A fitted model's guesses for materials that may not exist (not first-principles results):

Mn4CoIn5 (P4/m, No. 83) by ML-DFT-r2SCAN → largest atomic moment 3.9 μB
BaRuNi2 (Cmcm, No. 63) by ML-r2SCAN+rVV10 → absorption of a small sphere in water (400 to 700 nm) 14.8 μm²/μm³